Surrogate-model predictions

Fm-3m Pd(100) deposited on I-42d ZnGeAs2(110) by estimated r2SCAN+rVV10 (remark: this method failed a lab check: work of separation) -> ideal work of separation 3.02 J/m2
F-43m SiGe(110) on R-3c LaAlO3(10-14) by estimated r2SCAN+rVV10 -> ideal work of separation 2.24 J/m2
R-3m Ti8C5(01-12) deposited on P4/mmm TiAlN2(110) [rock salt (100)] by estimated r2SCAN+rVV10 -> ideal work of separation 4.29 J/m2
Pm-3m Ti3InN(111) deposited on Pm-3n Nb3Sn(110) by estimated r2SCAN+rVV10 -> ideal work of separation 3.71 J/m2
P63/mmc CrSb(10-10) deposited on P63/mmc InGaO3(11-20) by estimated r2SCAN+rVV10 (remark: this method failed a lab check: work of separation) -> ideal work of separation 1.1 J/m2
Ir(001)/LiYF4(101) by estimated r2SCAN+rVV10 (remark: this method failed a lab check: a work of adhesion's change between two substrates) -> ideal work of separation 0.61 J/m2
Sr(001)/HfN(110) by estimated r2SCAN+rVV10 (remark: this method has passed no lab check, and failed one on pairs that react) -> ideal work of separation 2.22 J/m2
I41md NbAs(103) deposited on P63/m LaBr3(11-20) by estimated r2SCAN+rVV10 (remark: this method failed a lab check: work of separation) -> ideal work of separation 0.36 J/m2